Surrogate-model predictions

Q: What does ML-r2SCAN+rVV10 give for the SnNb₂O₆(100) [C2/c]/BaMg₂Sb₂(0001) [P3̄m1] interface?
A: The work of separation is 0.54 J/m².

Q: What does ML-r2SCAN+rVV10 give for the Nb₄O₅(101) [P4₂/nmc]/Bi₄O₇(010) [P1̄] interface (remark: this method failed a lab check: work of separation)?
A: The work of separation is 3.37 J/m².